Estimates, from a fitted model

Columns: ML-estimated lattice constant [Angstrom]; ML-estimated volume per atom [Å^3]; ML-estimated thermal conductivity [W/m·K]; ML-estimated Young's modulus [GPa]
PdCr3 (space group Pm-3n, #223) is 4.80 12.96 6.8 200
TiNiBi2O6 (space group P4mm, #99) is 4.59 12.70 1.59 130
Co2Mo2As2OF2 (space group I4/mmm, #139) is 4.22 13.39 3.64 130
NdGa3Ag (space group I4mm, #107) is 4.32 19.66 28.2 100
Na4K2Co2S5 (space group P42/mnm) is 7.1 23.4 1.48 34
Y0.75Ce0.25V6Al6 (space group P6/mmm, #191) is 7.7 15.73 6.9 200
Al8Co17Cr17Cu8Pr17Ni33 (space group Fm-3m, #225) is 6.15 15.12 6.3 120
Sn0.9966Te0.96S0.04 (space group Fm-3m) is 6.3 31.5 3.15 60
Na3SmAs2 (space group P-3m1, #164) is 4.95 23.9 1.74 62
Mg0.75Zn0.25Se (space group P63mc, #186) is 4.26 25.2 4.65 50
Ba9Sn3N2 (space group P-3m1, #164) is 6.6 36.8 0.61 37
Ba0.5Sr0.5Co1.91As2 (space group I4/mmm, #139) is 3.98 19.25 11.9 100
RbMnGa0.98Fe0.02F6 (space group Fd-3m, #227) is 10.1 14.65 1.88 66
Cr2Ge0.11P0.89C (space group P63/mmc, #194) is 3.34 10.52 10.5 300
CsIO6P4 (space group P6/mmm) is 5.95 19.63 2.73 36
Cu7As4Ag2I6 (space group Pa-3) is 8.1 24.5 0.58 43
ErMn6GaGe5 (space group P6/mmm) is 5.04 14.86 3.87 190
Ba2EuTaO6 (space group I4/m) is 7.6 15.31 2.99 170
Cs2MgC2O6 (space group R-3m, #166) is 5.48 15.28 1.72 49
RbBaNiF6 (space group Fd-3m, #227) is 7.7 15.81 1.32 48
Ca3.15Ni10.85P7 (space group P-6, #174) is 7.8 13.42 15.1 190
Ag0.6435Cu0.0065Bi0.45I2 (space group R-3m) is 6.5 37.1 0.273 19
V1.13Se0.2Te1.8 (space group P-3m1, #164) is 4.23 23.6 1.24 49
Tb6Al2Ru (space group P-62m, #189) is 9.5 25.8 1.84 73
SrRh (space group Pm-3m, #221) is 4.17 25.0 38.4 59
CeNH (space group R-3m, #166) is 3.96 13.28 4.91 140
PrGdCu (space group P63/mmc) is 6.30 26.3 8.1 47
GeInPt1.97Na0.03 (space group Fm-3m, #225) is 7.3 17.22 13.8 100
Yb2Pd2Al (space group P4/mbm, #127) is 8.0 20.4 21.4 80
V2GeC0.57N0.43 (space group P63/mmc, #194) is 3.05 11.75 23.3 240
YPPt3 (space group P4/nmm, #129) is 5.98 16.99 9.4 160
SmBeSbSe (space group P4/nmm, #129) is 4.28 22.9 3.06 90